# Values estimated by a neural network

Calculations on melt-quenched amorphous Pb₀.₅₆Bi₀.₄₄Ox with ML-r2SCAN with HSE06's shift (remark: a learned potential made the glass; this method failed a lab check) yield an estimated optical gap E_opt from Tauc extrapolation of 2.8 eV. Calculations on melt-quenched amorphous strontium niobium oxynitride (Sr₀.₅₇Nb₀.₄₃O₀.₅₂₁N₀.₇₄₉) with ML-r2SCAN with HSE06's shift (remark: a learned potential made the glass; this method failed a lab check) yield an estimated optical gap E_opt from Tauc extrapolation of 3.3 eV. Calculations on melt-quenched amorphous Ga–Te–Se (17 at.% Ga, 11 at.% Te and 72 at.% Se) with ML-r2SCAN with HSE06's shift (remark: a learned potential made the glass; this method failed a lab check) yield an estimated optical gap E_opt from Tauc extrapolation of 1.1 eV. With ML-r2SCAN with HSE06's shift, we obtain for amorphous Ge45As10Te28Se17 (remark: a learned potential made the glass; this method failed a lab check) an estimated optical gap E_opt from Tauc extrapolation of 0.5 eV. Calculations on melt-quenched amorphous silicon yttrium oxynitride (Si₀.₉₁Y₀.₀₉O₀.₈₂N₀.₇₅₇) with ML-r2SCAN with HSE06's shift (remark: a learned potential made the glass; this method failed a lab check) yield an estimated optical gap E_opt from Tauc extrapolation of 4.9 eV. Calculations on melt-quenched amorphous Bi₀.₅₆Ga₀.₂₆Ti₀.₁₈Ox with ML-r2SCAN with HSE06's shift (remark: a learned potential made the glass; this method failed a lab check) yield an estimated optical gap E_opt from Tauc extrapolation of 3.5 eV. Calculations on melt-quenched amorphous Si₀.₄₇Y₀.₄₅B₀.₀₈Ox with ML-r2SCAN with HSE06's shift (remark: a learned potential made the glass; this method failed a lab check) yield an estimated optical gap E_opt from Tauc extrapolation of 6.4 eV. With ML-r2SCAN with HSE06's shift, we obtain for melt-quenched amorphous Si₀.₅₈Zr₀.₂₅W₀.₁₇Ox (remark: a learned potential made the glass; this method failed a lab check) an estimated optical gap E_opt from Tauc extrapolation of 4.6 eV. Calculations on amorphous In22Se48S30 with ML-r2SCAN with HSE06's shift (remark: a learned potential made the glass; this method failed a lab check) yield an estimated optical gap E_opt from Tauc extrapolation of 1.4 eV. Calculations on melt-quenched amorphous Si–Sb–Te (14 at.% Si, 25 at.% Sb and 61 at.% Te) with ML-r2SCAN with HSE06's shift (remark: a learned potential made the glass; this method failed a lab check) yield an estimated optical gap E_opt from Tauc extrapolation of 0.9 eV. With ML-r2SCAN with HSE06's shift, we obtain for melt-quenched amorphous Zr-Hf-O (cation ratio Zr:Hf = 88:12) (remark: a learned potential made the glass; this method failed a lab check) an estimated optical gap E_opt from Tauc extrapolation of 5.1 eV. With ML-r2SCAN with HSE06's shift, we obtain for amorphous Al73Ti18Ba9 oxide (remark: a learned potential made the glass; this method failed a lab check) an estimated optical gap E_opt from Tauc extrapolation of 4.5 eV.